Machine-learning estimates for materials that may not exist:

- ordered Hf0.5Ti0.5O2 (C2/m), Ti_i: ML-DD-RSH-CAM (remark: further charges may be stable) donor level (+1/0) above Ev 5.43 eV
- Zn2As2S5 (P-3m1), S vacancy: ML-HSE06 hybrid DFT (remark: further charges may be stable) donor level (+1/0) above Ev 0.84 eV
- BaScSnWO5N (Cm), W_N: ML-DD-RSH-CAM (remark: further charges may be stable) donor level (+1/0) above Ev 2.30 eV
- YCuS2 (P2/m), S_Cu: ML-r²SCAN+rVV10 with HSE06 band edges (remark: further charges may be stable) donor level (+1/0) above Ev 0.57 eV
- Tm6UO12 (R-3), H_i: ML-r²SCAN with HSE06 band edges (remark: further charges may be stable; 4f levels left out) donor level (+1/0) above Ev 2.58 eV
- CoMg2AlSe4 (I-42m), Mg_Co: ML-r²SCAN with HSE06 band edges (remark: further charges may be stable) donor level (+1/0) above Ev 0.48 eV
- LiBeN (P21/c), Pt on Li's site: ML-r²SCAN with HSE06 band edges (remark: further charges may be stable) donor level (+1/0) above Ev 1.75 eV
- ordered In0.4Al0.6Sb (I-4m2), Si_In: ML-r²SCAN+rVV10 with HSE06 band edges (remark: further charges may be stable) donor level (+1/0) above Ev 1.22 eV
- Mg3WO6 (R-3), H_i: ML-r²SCAN with HSE06 band edges (remark: further charges may be stable) donor level (+1/0) above Ev 3.79 eV
- β-zirconium nitride bromide, Ce_Zr: ML-HSE06 hybrid DFT (remark: further charges may be stable) donor level (+1/0) above Ev 0.04 eV
- Zn2BeO3 (Imm2), Al on Be's site: ML-r²SCAN with HSE06 band edges (remark: further charges may be stable) donor level (+1/0) above Ev 3.51 eV
- Ba3Si2As4 (C2/c), W_As: ML-DD-RSH-CAM (remark: further charges may be stable) donor level (+1/0) above Ev 0.76 eV
- SrVO2(SeO3)F (Pbca), Mo_V: ML-r²SCAN with HSE06 band edges (remark: further charges may be stable) donor level (+1/0) above Ev 2.98 eV
- ZnV2O6 (zinc metavanadate) (C2/m), vanadium-on-zinc antisite: ML-HSE06 hybrid DFT (remark: further charges may be stable) donor level (+1/0) above Ev 2.81 eV
- Y4Zn13Te3Se16 (P-1), Mn_Zn: ML-r²SCAN with HSE06 band edges (remark: further charges may be stable) donor level (+1/0) above Ev 0.05 eV
- Bi14O16(SeO4)5 (C2), C_O: ML-HSE06 hybrid DFT (remark: further charges may be stable) donor level (+1/0) above Ev 2.38 eV
- KSiON (Cmce), interstitial K: ML-r²SCAN with HSE06 band edges (remark: further charges may be stable) donor level (+1/0) above Ev 4.63 eV
- AgAlO2 (silver aluminium oxide) (R-3m), Rh_Al: ML-HSE06 hybrid DFT (remark: further charges may be stable) donor level (+1/0) above Ev 0.36 eV
- Mg6Se5S (C2/m), vanadium incorporated on the magnesium sublattice: ML-HSE06 hybrid DFT (remark: further charges may be stable) donor level (+1/0) above Ev 0.88 eV
- AgCu2PSe4 (I-42m), Mg on Cu's site: ML-HSE06 hybrid DFT (remark: further charges may be stable) donor level (+1/0) above Ev 1.26 eV
- MgGa2O4 (magnesium gallium oxide) (P4122), Si_Ga: ML-DD-RSH-CAM (remark: further charges may be stable) donor level (+1/0) above Ev 6.40 eV
- Ca3Zr3SnTeN7 (P4/m), Ca_i: ML-r²SCAN with HSE06 band edges (remark: further charges may be stable) donor level (+1/0) above Ev 0.95 eV
- Bi7IrAs8S24 (P1), As_Ir: ML-r²SCAN+rVV10 with HSE06 band edges (remark: further charges may be stable) donor level (+1/0) above Ev 0.46 eV
- Ca2Si2As3P (C2), V_Ca: ML-r²SCAN with HSE06 band edges (remark: further charges may be stable) donor level (+1/0) above Ev 0.10 eV
- high-temperature barium germanate, Nd substitutional on Ge: ML-r²SCAN with HSE06 band edges (remark: further charges may be stable; 4f levels left out) donor level (+1/0) above Ev 1.62 eV
- MgCdGe2As4 (I-4), Li on Cd's site: ML-r²SCAN+rVV10 with HSE06 band edges (remark: further charges may be stable) donor level (+1/0) above Ev 0.01 eV
- La2O3 (lanthanum sesquioxide) (Pnma), Br_O: ML-DD-RSH-CAM (remark: further charges may be stable) donor level (+1/0) above Ev 4.90 eV
- Bi2Se2Te (Pnma), Zn_Se: ML-r²SCAN+rVV10 with HSE06 band edges (remark: further charges may be stable) donor level (+1/0) above Ev 0.95 eV
- BaIn2O4 (P21/c), K_Ba: ML-DD-RSH-CAM (remark: further charges may be stable) donor level (+1/0) above Ev 1.04 eV
- NaAsTeO6 (P-31c), Se on As's site: ML-r²SCAN with HSE06 band edges (remark: further charges may be stable) donor level (+1/0) above Ev 3.37 eV
- Ba4Hf3O10 (I4/mmm), Y on Ba's site: ML-DD-RSH-CAM (remark: further charges may be stable) donor level (+1/0) above Ev 6.08 eV
- BiTaO4 (bismuth orthotantalate) (Pbcn), O_i: ML-r²SCAN with HSE06 band edges (remark: further charges may be stable) donor level (+1/0) above Ev 0.90 eV